1. NH4Y(C2O4)(SO4)·H2O (space group P21/c), H vacancy: ML-hybrid DFT (HSE06) (remark: further charges may be stable) charge-state transition level (0/−1) referenced to the VBM 2.35 eV